## Ti2V4Au3C3 in C2/c, no. 15
ML-r²SCAN results
resistivity times mean free path along worst axis: 23.5 ×10⁻¹⁶ Ω m²

## BaBrGa2Ge in I4mm, no. 107
ML-r²SCAN results
resistivity times mean free path along worst axis: 193 ×10⁻¹⁶ Ω m²

## LiRuGe in Cmcm, no. 63
ML-r²SCAN results
resistivity times mean free path along worst axis: 23.9 ×10⁻¹⁶ Ω m²

## Nb5Zn2Sb in I4/mcm, no. 140
ML-r²SCAN results
resistivity times mean free path along worst axis: 29.2 ×10⁻¹⁶ Ω m²

## Cr2IrPt in Pmm2, no. 25
ML-r²SCAN results
resistivity times mean free path along worst axis: 19.1 ×10⁻¹⁶ Ω m²

## GaZr4N2O in P-6m2
ML-r²SCAN results
resistivity times mean free path along worst axis: 30.7 ×10⁻¹⁶ Ω m²

## CeZrOP2 in P4/nmm, no. 129
ML-r²SCAN results
resistivity times mean free path along worst axis: 206 ×10⁻¹⁶ Ω m²

## TiMnSi2 in Immm
ML-r²SCAN results
resistivity times mean free path along worst axis: 53 ×10⁻¹⁶ Ω m²

## Mg6NiAg2 in P-62m
ML-r²SCAN results
resistivity times mean free path along worst axis: 14.0 ×10⁻¹⁶ Ω m²

## Hf2CuZn16 in R3m
ML-r²SCAN results
resistivity times mean free path along worst axis: 21.6 ×10⁻¹⁶ Ω m²

## Sc2V2Ge2C in I4/mmm, no. 139
ML-r²SCAN results
resistivity times mean free path along worst axis: 32.7 ×10⁻¹⁶ Ω m²

## Mg8Cu3 in P-1
ML-r²SCAN results
resistivity times mean free path along worst axis: 16.5 ×10⁻¹⁶ Ω m²

## Ni3Ir7 in Amm2, no. 38
ML-r²SCAN results
resistivity times mean free path along worst axis: 11.5 ×10⁻¹⁶ Ω m²

## Rb3Na2AgBr9 in C2/m, no. 12
ML-r²SCAN results
resistivity times mean free path along worst axis: 350 ×10⁻¹⁶ Ω m²

## Ba3Li8 in Immm, no. 71
ML-r²SCAN results
resistivity times mean free path along worst axis: 49.0 ×10⁻¹⁶ Ω m²

## Sr3Pd6PtB2 in Immm
ML-r²SCAN results
resistivity times mean free path along worst axis: 50.1 ×10⁻¹⁶ Ω m²

## Li4Ga3CuSi2Ni12 in Immm
ML-r²SCAN results
resistivity times mean free path along worst axis: 24.5 ×10⁻¹⁶ Ω m²

## Pt2TiIn in P4/mmm, no. 123
ML-r²SCAN results
resistivity times mean free path along worst axis: 17.5 ×10⁻¹⁶ Ω m²

## AgZr3Mg4 in Pmmm, no. 47
ML-r²SCAN results
resistivity times mean free path along worst axis: 31.0 ×10⁻¹⁶ Ω m²

## ScAg5 in P-62m, no. 189
ML-r²SCAN results
resistivity times mean free path along worst axis: 14.8 ×10⁻¹⁶ Ω m²

## Mg2AgGe2 in C2/m
ML-r²SCAN results
resistivity times mean free path along worst axis: 28.6 ×10⁻¹⁶ Ω m²

## Mg3NiPd2 in P2_1/m, no. 11
ML-r²SCAN results
resistivity times mean free path along worst axis: 14.1 ×10⁻¹⁶ Ω m²

## V5RhAu4 in P4/mmm, no. 123
ML-r²SCAN results
resistivity times mean free path along worst axis: 24.0 ×10⁻¹⁶ Ω m²

## SrCrCuW2 in I-4m2
ML-r²SCAN results
resistivity times mean free path along worst axis: 84 ×10⁻¹⁶ Ω m²

## La2TbGa3Pd7 in I4/mmm, no. 139
ML-r²SCAN results
resistivity times mean free path along worst axis: 29.6 ×10⁻¹⁶ Ω m²

## Zr6Ti4Cr3Co30 in P4/mmm, no. 123
ML-r²SCAN results
resistivity times mean free path along worst axis: 34.9 ×10⁻¹⁶ Ω m²

## Pr2MnGa12 in P4/nbm, no. 125
ML-r²SCAN results
resistivity times mean free path along worst axis: 51 ×10⁻¹⁶ Ω m²

## Pd8AlIn2 in C2/m, no. 12
ML-r²SCAN results
resistivity times mean free path along worst axis: 15.8 ×10⁻¹⁶ Ω m²

## Zn16In4Ag3Au9 in Pmma
ML-r²SCAN results
resistivity times mean free path along worst axis: 18.8 ×10⁻¹⁶ Ω m²

## YCr4Al2 in I4/mmm, no. 139
ML-r²SCAN results
resistivity times mean free path along worst axis: 56 ×10⁻¹⁶ Ω m²

## Hf3C2 in R-3m, no. 166
ML-r²SCAN results
resistivity times mean free path along worst axis: 25.5 ×10⁻¹⁶ Ω m²

## La2Ni3ZnGe4 in P-4m2
ML-r²SCAN results
resistivity times mean free path along worst axis: 29.2 ×10⁻¹⁶ Ω m²